Estimated by a model fitted to DFT

Within surrogate r2SCAN+rVV10, an AlInP2(100) (P-4m2) [zincblende (110)]/PdS2(001) (Pbca) stack is found to have a work of separation of 0.29 J/m².
Within surrogate r2SCAN+rVV10, an YFeO3(001) (Pnma)/Si3N4(10-10) (P31c) stack is found to have a work of separation of 4.63 J/m².